Neural-network predictions for materials that may not exist:

With ML-r2SCAN, we obtain for BeMnSiO4(OH) in P21/c, #14 a cohesive energy of 5.6 eV/atom.
Calculations on Sr6YAl(LuO3)6 in R-3, #148 with ML-r2SCAN yield an ab-plane hole mass of 5 m_e.
Calculations on ZrTaMoIr in F-43m, #216 with ML-r2SCAN yield an average interband dielectric loss factor ε″ over the 800–2500 nm band of 36.
Calculations on NiSb(10-10) (P63/mmc) on Sr2Ru3O10(110) (C2/m) with ML-r2SCAN+rVV10 yield a contact potential difference (CPD) of -0.8 eV.
With ML-r2SCAN, we obtain for LuCr2Ga4 in I4/mmm a lightness (L*) of 77.
With ML-r2SCAN, we obtain for Ti3Pb in Pm-3m, #221 a mean sound speed of 2.8 km s⁻¹.
With ML-r2SCAN, we obtain for AgCO in I4/mmm, #139 a cohesive energy of 4.7 eV/atom.
Calculations on AsHgSbS4 in C2/m, #12 with ML-HSE06 yield a predicted minimum vertical gap between the valence and conduction bands of 2.0 eV.
With ML-r2SCAN with HSE06 band edges, we obtain for a vanadium-on-indium substitution in In3AlP4 in P-43m, #215 (remark: further charges may be stable) a trap depth Ec − Et (0/−1) of 0.3 eV.
Calculations on C22H30MnCl2N10O6S2 in P-1, #2 with ML-r2SCAN+rVV10 shifted to the HSE06 gap yield a long-wavelength birefringence of 0.3.
With ML-r2SCAN, we obtain for Sr7Te2N2 in Cm a cell volume per atom of 35 A^3/atom.
Calculations on Mg5Bi2Ga5 in C2/m, #12 with ML-r2SCAN yield a spectral position of the reflectivity minimum of 566 nm.
Calculations on V4IrAlC2 in P-6m2 with ML-r2SCAN yield a maximum Drude plasma frequency of 4.1 eV.
With ML-r2SCAN+rVV10, against HSE06's band edges, we obtain for hydrogen at an interstitial site (H_i) in PbSe in Cmcm, #63 an ionization energy of the deepest defect level, measured from the nearer band edge of 0.24 eV.
With ML-r2SCAN, we obtain for HfNbMg in Imma, #74 a ħω_p (intraband, unscreened) of 3.8 eV.
Calculations on Ca7MgMo8O32 in I-4, #82 with ML-r2SCAN yield an elastic modulus of 93 GPa.